Calculated results with some random noise added

When As substituting for Si next to a C atom at an interstitial site in silicon is calculated with approximate HSE06, the energy released by the reaction As_Si(+1) + C_i(-1) → As_Si–C_i(0) is 0.31 eV.
When a vacancy of C next to interstitial H in 3C-SiC is calculated with approximate HSE06 (remark: the atom fills the vacancy), the transition level below conduction band (+3/+1) is 1.08 eV.
When a complex of substitutional As on the C sublattice and P replacing a C atom in C in Fd-3m is calculated with approximate HSE06 (remark: As_C–P_C(-1) has rearranged away from the named sites; the host may rearrange around As_C–P_C(-1); As_C–P_C(-2) has rearranged away from the named sites; the host may rearrange around As_C–P_C(-2)), the energy of the -1/-2 transition above the valence band top is 5.28 eV.
When the interstitial Al atom [+1] in zinc-blende GaP is calculated with approximate r2SCAN, the migration barrier (in all three dimensions) is 1.38 eV.
When interstitial Hf diffusion in SiGe in F-43m (ordered zinc-blende, charge 0, unpaired electrons: 2) is calculated with approximate r2SCAN (remark: If the spin changes on the way, to 0 unpaired electrons, the barrier in HSE06 could be as low as 1.75 eV), the migration energy (in all three dimensions) is 1.86 eV.
When La on Hf's site next to W on Hf's site in HfZrO4 in Pc (an ordered alloy) is calculated with approximate HSE06, the thermodynamic +1/0 level above the valence band is 3.39 eV.
We ran approximate r2SCAN on substitutional Au on the Ti sublattice diffusing with a Ti vacancy in TiN (rock-salt) and found that its energy barrier for diffusion (excluding formation) (in all three dimensions) is 4.09 eV.
When the N_Se-Nb_W complex in 2H-WSe2 is calculated with approximate HSE06, the binding energy (positive if they attract) (N_Se(0) + Nb_W(-1) → N_Se–Nb_W(-1)) is -0.43 eV.